ML estimates (not calculations).

When InSb/Hg0.25Mg0.75Te on CdTe(001) is calculated with ML-HSE06 with spin–orbit coupling (remark: this method failed a lab check), the CBO (Hg₀.₂₅Mg₀.₇₅Te relative to InSb) is 0.7 eV.
When ZnP₃Br₂ in #122 is calculated with ML-r2SCAN meta-GGA, the effective hole mass is 2.8 mₑ.
We ran ML-r2SCAN+rVV10 on Na(110)/β-gallia-type Al₂O₃(100) (remark: this method failed a lab check) and found that its work of separation W_sep is 0.3 J/m^2.
When Rb₂VTeSeS in #2 is calculated with ML-r2SCAN+rVV10, the CBM effective mass is 3 mₑ.
We ran ML-HSE06 hybrid DFT on Na₁₁GaMo₆O₂₄ in #1 and found that its predicted E_gap is 3.7 eV.
When a (101̄)-oriented ordered HfGe₀.₅Si₁.₅ surface in #5 is calculated with ML-r2SCAN meta-GGA, the E_vac − EF is 4.2 eV.
When a (112̄1)-oriented ordered K₀.₇₅Rb₀.₂₅Na₂PO₄ surface in #186 is calculated with ML-r2SCAN meta-GGA, the E_vac − E_VBM is 3.8 eV.
When 4H-SiC with an a-Zn₀.₈Hf₀.₂O₁.₂ overlayer is calculated with ML-r2SCAN with hybrid band edges (remark: a learned potential made the glass; this method failed a lab check), the electron barrier height is -1.2 eV.
We ran ML-r2SCAN+U on MnV2SbO8 in Cmmm (at 300 K) and found that its isotopically pure lattice thermal conductivity is 15 W m⁻¹ K⁻¹.
We ran ML-r2SCAN meta-GGA on the (111) surface of MnMg4Sn in F-43m and found that its E_vac − EF is 3.7 eV.
When melt-quenched amorphous Si₅₆C₃₈N₆ (at.%, mass density 2.359 g cm⁻³) is calculated with ML-r2SCAN meta-GGA (remark: a learned potential made the glass), the static dielectric constant is 13.
We ran ML-HSE06 hybrid DFT on SeSF2 in P-6m2 and found that its ε_inf is 3.8.
When melt-quenched amorphous (TiO₂)₀.₅₄₁(SiO₂)₀.₃₇₈(Al₂O₃)₀.₀₈₁ is calculated with ML-r2SCAN meta-GGA (remark: a learned potential made the glass), the formation energy per atom (ΔEf) is -3.0 eV/atom.
When 1L PtSe₂ supported on Ag(110) is calculated with ML-r2SCAN+rVV10 with HSE06 band edges (remark: this method failed a lab check), the ΦBn is 0.7 eV.
We ran ML-r2SCAN meta-GGA on the interface between Ca₂In and ZnO(0001) and found that its interfacial energy is -3.3 J/m^2.
We ran ML-r2SCAN meta-GGA on LiHg₂AlS₄ in #82 and found that its effective hole mass is 1.2 mₑ.
When Ti₃Al(0001) [P6₃/mmc] on top of Sb₂S₃(100) [Pnma] is calculated with ML-r2SCAN+rVV10 (remark: this method failed a lab check), the work of separation W_sep is 3.0 J/m^2.
When Ti₂Ru₃CuPd₄ in #115 is calculated with ML-r2SCAN meta-GGA, the formation enthalpy is -0.3 eV/atom.
We ran ML-r2SCAN+rVV10 with HSE06 band edges on 1L WSi₂N₄ supported on ZrSiS (remark: this method failed a lab check) and found that its ΦBn is 1.9 eV.
When I4/mcm Hf2Si(211) on Fm-3m NaF(100) is calculated with ML-r2SCAN+rVV10 with HSE06 band edges (remark: this method failed a lab check), the ΦBn is 1.9 eV.
We ran ML-r2SCAN+rVV10 with HSE06 band edges on a film of Hf₃Al₃C₅(0001) [P6₃/mmc] on Ag₂ZnSnS₄(001) [I4̄2m] (remark: this method failed a lab check) and found that its ΦBn is 0.3 eV.
We ran ML-r2SCAN meta-GGA on NaCr2O4 in Fd-3m and found that its compression modulus is 151 GPa.
When 1L GeSe supported on Os(0001) is calculated with ML-r2SCAN+rVV10, the work of separation without relaxation is 2.5 J/m^2.
We ran ML-HSE06 hybrid DFT on the (101) surface of BaCo2Sb2O8 in I41/acd (from the bulk band edges) and found that its E_vac − E_VBM is 5.8 eV.
We ran ML-r2SCAN+U on Bi₂ZnVO₆ in #8 and found that its compression modulus is 71 GPa.
We ran ML-RPBE on the (201) surface of Pd5Pt2Au in C2/m and found that its ΔE_N (RPBE) is 0.7 eV.
We ran ML-HSE06 with spin–orbit coupling on the Hg₀.₆₈₇₅Zn₀.₁₈₇₅Cd₀.₁₂₅Te–Hg₀.₅Mg₀.₅S₀.₂₅Te₀.₇₅ heterointerface, strained to MgTe (110) (remark: this method failed a lab check) and found that its VBO (Hg₀.₆₈₇₅Zn₀.₁₈₇₅Cd₀.₁₂₅Te relative to Hg₀.₅Mg₀.₅S₀.₂₅Te₀.₇₅) is 0.5 eV.
When LiInAl2Br8 in R-3 is calculated with ML-HSE06 hybrid DFT, the predicted E_gap is 4.7 eV.
When the interface between Au₃Cu and Ge(110) is calculated with ML-r2SCAN with HSE06 band edges (remark: this method failed a lab check), the ΦBn is 0.6 eV.
When a film of largely disordered La on a-Al₂O₃ is calculated with ML-r2SCAN meta-GGA (remark: a learned potential made the glass), the ideal work of separation with unrelaxed surfaces is 3.7 J/m^2.
We ran ML-r2SCAN+rVV10 on Ti₂AlC(0001) [P6₃/mmc] on top of NdPt₂(100) [Fd3̄m] (remark: this method failed a lab check) and found that its work of separation W_sep is 3.9 J/m^2.
We ran ML-r2SCAN+rVV10 with HSE06 band edges on a film of Fe₃O₄(100) [Fd3̄m] on Al₂O₃(100) [C2/m] (remark: this method failed a lab check) and found that its ΦBn is 2.8 eV.